# Properties predicted by machine learning for real and hypothetical materials

Compound & Space group & System & Method & Remark & Result \\
\hline
Hf2NbBi & Cmcm & (110) surface & ML-r2SCAN & - & E$_{vac}$ − E$_F$ 4.0 eV \\
RbLiThSe3 & Cmcm & - & ML-r²SCAN+rVV10 & - & formation energy per atom -1.8 eV/atom \\
amorphous Si$_{0.58}$Ti$_{0.16}$Al$_{0.13}$Te$_{0.13}$O$_{1.935}$ & - & - & ML-r²SCAN with HSE06's shift & a learned potential made the glass; this method failed a lab check & predicted E$_g$ (Tauc) 4.3 eV \\
amorphous SiO2/HfO2 with an oxide layer of 50% Mg and 50% Lu, at 3.6×10¹⁴ cations/cm² & - & - & ML-r2SCAN & a learned potential made the glass; this method failed a lab check; the HfO2 is largely crystalline & ΔV$_T$ -0.28 V \\